Read every value below as a machine-learned estimate of what the stated method would give, not as a calculation or measurement. Some random noise has been added.

For Co on Si's site next to O on Si's site in zinc-blende SiGe (F-43m, an ordered alloy), we find the estimated DFT-HSE06 binding energy (neutral pair from neutral constituents, positive means attraction) to be 1.21 eV.
For a vacancy whose nearest neighbours include one Al and three Bi in diamond-cubic Ge (Fd-3m) (remark: all defects neutral), estimated DFT-HSE06 gives the total binding energy as about 5.23 eV.
The value we adopt for the estimated DFT-HSE06 complex binding energy (neutral pair from neutral constituents, > 0 is attractive) of O on Ge's site next to Sb on Ge's site in diamond-cubic Ge (Fd-3m) is about 1.1 eV.
If you need the interstitial trapping energy for interstitial chlorine attached to the vacancy-centred SV cluster in Ge (remark: all defects neutral), estimated DFT-HSE06 gives 2.7 eV.
Estimated DFT-HSE06 interstitial trapping energy for the defect in germanium made by adding one sodium atom in an interstitial position to the Si4V complex (remark: all defects neutral): about 0.99 eV.
Turning to a vacant site bordered by three Sn and one Zn in substitutional positions in diamond-cubic germanium (remark: all defects neutral), the estimated DFT-HSE06 overall binding energy amounts to 2.9 eV.
In the case of Ba on Ge's site next to Sc on Ge's site in zinc-blende SiGe (F-43m, an ordered alloy), the binding energy (neutral defects, positive means attraction) from estimated DFT-HSE06 is about 1.9 eV.
The pair binding energy (positive if bound) for neutral pair from neutral constituents for a defect pair of a B interstitial and a substitutional Y atom (B_i–Y_Si) in Si, according to estimated DFT-HSE06, is 3.98 eV.
